Surrogate-model predictions

## Ti2O(01-11)/CoAl2O4(100) stack
surrogate r2SCAN+rVV10 results
remark: this method failed a lab check: work of separation
work of separation: 3.17 J/m²